Rough figures, taken from calculations and perturbed at random.

Using approximate r2SCAN, we find that the migration barrier (along [0 0 1]) for Zn migration by the interstitial mechanism in GeO2 (P3121, α-quartz, charge +2) is about 0.37 eV.
The value we adopt for the approximate HSE06 transition level above valence band (-1/-2) of the point defect V_W in 2H-S2W is about 0.94 eV.
Method: approximate r2SCAN; property: metastable transition level above valence band (0/-1); structure: a nearest-neighbor N_i–Ta_Hf pair in monoclinic HfO2 (remark: Ta_Hf–N_i can rearrange into a lower defect); value: about 3.2 eV.
Turning to a nearest-neighbor Zr_La–Al_La pair in hexagonal La2O3 (remark: the host may rearrange around Al_La–Zr_La(+2)), the approximate r2SCAN transition level above valence band (+2/+1) amounts to about -0.2 eV.
The unrelaxed work of separation for a crystalline Nb/HfO2 stack, with 2 O/nm² at the interface (remark: a learned potential made the glass), according to approximate r2SCAN, is about 2.89 J/m².
In approximate HSE06+SOC, the electron barrier from the first layer into the second associated with the junction between Al0.5625In0.4375P and GaAs on a (110) GaAs substrate is -0.07 eV.
The approximate HSE06 functional places the migration barrier (along [0 0 1]) for Zn migration by the interstitial mechanism in SnO2 (P42/mnm, rutile, charge +2) (remark: The lowest form's or the saddle's largest moves, in the smaller cell and then in HSE06, add up to over 0.8 Å, so HSE06's value is less sure) at 0.29 eV.
